Output of a DFT surrogate for materials that may not exist (not calculations)

La2SnO5 (space group Amm2) | ML-r2SCAN | crystallographic density D_x: 6.31 g/cm³
AcIn2TlCl6 (space group C2/m, No. 12) | ML-r2SCAN+rVV10 | crystallographic density D_x: 4.37 g/cm³